Rough figures, taken from calculations and perturbed at random

Within approximate DFT-HSE06, migration of the sulfur interstitial in tetragonal ordered In0.5Ga0.5As (P-4m2) (ordered zinc-blende, q = 0) is found to have a (0 0 1) in-plane migration barrier of 0.94 eV.
Within approximate DFT-HSE06, V_{Zn}–Al_{Ga} in monoclinic InGaZnO4 (P2/m) (atomically ordered alloy) (remark: the host may rearrange around Al_Ga–v_Zn(+1); a lower state of Al_Ga–v_Zn(+1) may be missing; Al_Ga–v_Zn can rearrange into a lower defect) is found to have a charge-state transition level (2−/1+) under the CBM of 1.84 eV.
V_{Zn}–N_{Te} in zinc-blende ZnTe was studied in approximate DFT-HSE06 (remark: N_Te–v_Zn can rearrange into a lower defect), where its binding energy E_b (positive = bound) for neutral defects equals -0.14 eV.
Al on Si's site next to O on N's site in β-Si3N4 (P63/m) was studied in approximate DFT-HSE06 (remark: the host may rearrange around O_N(0)), where its binding energy E_b (positive = bound) for neutral defects equals 5.15 eV.